Estimates, from a fitted model

For each compound: ML-estimated formation enthalpy [eV atom⁻¹]; ML-estimated volume per atom [Å³]; ML-estimated melting point [K]; ML-estimated total thermal conductivity [W/(m K)]
Ba2Ir3O8 = -1.7, 14.32, 1620, 3.40
NbSn$_{0.89}$Cu$_{1.11}$ = -0.16, 16.74, 1465, 10.9
TaPt (No. 225) = -0.65, 16.06, 2581, 33.0
Ba0.5Sr0.5VO2.9 = -3.0, 11.92, 2018, 8.8
Li2HfS3 = -1.7, 17.70, 1513, 1.85
Li$_2$Ti$_4$O$_9$ = -3.1, 11.17, 1669, 3.81
Cs$_3$AlN$_2$ = -0.44, 27.3, 844, 1.13
Li$_3$Si = -0.25, 15.86, 1017, 8.5
Ca2YH7 = -0.63, 11.43, 1229, 4.37
TiNF (titanium nitride fluoride) = -2.4, 11.14, 1607, 7.3
YbO$_3$Rh = -2.3, 11.06, 1984, 5.6
TmBr$_3$ (thulium(III) bromide) = -2.2, 33.7, 1174, 1.31
GdBr3O9 = -0.69, 15.21, 689, 1.61
Hf$_6$Mn (No. 140) = -0.08, 20.9, 1785, 7.0
Co(BrO$_3$)$_3$ = -0.18, 14.96, 536, 2.09
HgBr$_3$F$_4$ = -0.9, 21.5, 382, 0.77
La$_3$Ru$_4$ = -0.22, 21.7, 1388, 4.42
NiHBrO = -1.0, 13.91, 921, 4.09
IrSb = -0.33, 18.86, 1806, 28.3
Er2Hf2O7 = -3.9, 12.87, 2617, 1.82
Na2TiO3 = -2.7, 13.04, 1273, 2.85
Ni$_2$PHS$_5$ = -0.40, 17.73, 984, 3.56
CuP$_{0.9}$V$_{0.1}$O$_{5.5}$H$_4$ (No. 2) = -1.5, 9.29, 745, 2.43
In$_{0.686}$Pd$_{0.7507}$Pt$_{0.0313}$Au$_{0.532}$ = -0.46, 17.26, 1169, 35.2
Mg$_4$Sb$_2$O = -1.1, 20.3, 1451, 2.28
RbPrF$_4$ = -4.0, 16.63, 1272, 2.20
Rb$_2$SnI$_{5.07}$Br$_{0.93}$ (No. 225) = -1.1, 41.6, 697, 0.401
Rh2ZrSn = -0.9, 16.51, 2077, 13.1
NiSbH$_3$O$_5$ (No. 2) = -1.3, 8.91, 1153, 3.97
Sc$_2$FeF$_9$ = -3.7, 14.94, 1388, 4.48
Gd$_4$C$_2$O$_{11}$ = -3.1, 12.31, 1910, 2.54
Eu2I7 = -1.3, 41.7, 770, 0.81